{"formula": "AgCoF3(131)", "sg": "C2/m", "case": "from the bulk band edges", "xc": "ML-HSE", "VBM depth below vacuum [eV]": 6.91}
{"formula": "Ni2SiP5(001)", "sg": "C2/m", "xc": "ML-r²SCAN", "E_vac − EF [eV]": 5.15}
{"formula": "Ir3Pt2P2(310)", "sg": "C2/m", "xc": "ML-r²SCAN+rVV10", "E_vac − EF [eV]": 5.25}
{"formula": "Cu(001)/rock salt-type NaF(001)", "xc": "ML-r²SCAN+rVV10 with HSE06 band edges", "Schottky barrier to the conduction band [eV]": 3.98}
{"formula": "non-crystalline Al0.45Si0.41Sr0.14O1.64", "xc": "an ML model of a learned potential", "volumetric mass density [g cm⁻³]": 2.81}
{"formula": "cuspidine-type Nd4Ga2O9(001)", "case": "from the bulk band edges", "xc": "ML-r²SCAN", "remark": "4f levels left out", "VBM depth below vacuum [eV]": 5.71}
{"formula": "non-crystalline Ta0.35Te0.3Al0.28Ti0.07O2.04", "xc": "ML-HSE", "remark": "a learned potential made the glass", "estimated band gap Eg including band-tail states [eV]": 4.10}
{"formula": "In0.9375Al0.0625As0.875Sb0.125/AlSb, strained to GaSb (001)", "xc": "ML-HSE06 with spin–orbit coupling", "remark": "this method failed a lab check", "ΔEc (AlSb relative to In0.9375Al0.0625As0.875Sb0.125) [eV]": 1.32}
{"formula": "non-crystalline silicon aluminum boron oxynitride (Al/(Si+Al+B) = 0.17, B/(Si+Al+B) = 0.03, N/(N+O) = 0.37)", "xc": "ML-r²SCAN+rVV10", "remark": "a learned potential made the glass", "volumetric mass density [g cm⁻³]": 2.68}
{"formula": "CdS1−xSex (x = 0.5)/Al0.5625Ga0.4375As0.4375Sb0.5625, strained to InP (001)", "xc": "ML-HSE06 with spin–orbit coupling", "remark": "this method failed a lab check", "ΔEc (Al0.5625Ga0.4375As0.4375Sb0.5625 relative to CdS0.5Se0.5) [eV]": 1.15}
{"formula": "YIn3/AlGaAs2(110) Schottky junction", "xc": "ML-r²SCAN with HSE06 band edges", "remark": "this method failed a lab check", "Schottky barrier to the conduction band [eV]": 0.84}
{"formula": "LaPb3(110)/TaRu(110) junction, fit 2", "xc": "ML-r²SCAN+rVV10", "remark": "this method failed a lab check", "ideal work of separation (W_sep) [J/m^2]": 2.52}